{"formula": "double perovskite Gd2ZnTiO6", "xc": "ML-DFT (r2SCAN)", "phonon free energy F_ph(100 K) [meV/atom]": 57.1}
{"formula": "FrIO3", "sg": "R3m", "xc": "ML-DFT (r2SCAN)", "phonon free energy F_ph(100 K) [meV/atom]": 43.3}
{"formula": "Sr6SiN5", "sg": "C2", "xc": "ML-DFT (r2SCAN)", "phonon free energy F_ph(100 K) [meV/atom]": 46.8}
{"formula": "BeIn2Se2S2", "sg": "C2", "xc": "ML-r²SCAN+rVV10", "phonon free energy F_ph(100 K) [meV/atom]": 35.6}